Estimated by a model fitted to DFT

{"compound": "beta-Ga2O3", "system": "Li replacing a Ga atom beside In at a Ga site", "method": "surrogate HSE06", "remark": "shallow levels aren't counted", "position of the 0/-1 level above the VBM [eV]": 1.36}
{"compound": "HfO2", "space_group": "Pca21", "system": "As on Hf's site next to Be on Hf's site", "method": "ML-HSE06", "reaction energy gain for As_Hf(-3) + Be_Hf(-2) → As_Hf–Be_Hf(-5) [eV]": -0.22}
{"compound": "4H-SiC", "space_group": "P63mc", "system": "S on C's site next to Te on Si's site", "method": "ML-predicted HSE06", "remark": "shallow levels aren't counted", "(+4/+2) level measured from the valence band maximum [eV]": 0.76}
{"compound": "silicon", "system": "1NN complex of the I-on-Si substitution with the C interstitial", "method": "ML-HSE06", "remark": "shallow levels aren't counted", "location of ε(+1/0) above the valence band edge [eV]": 1.02}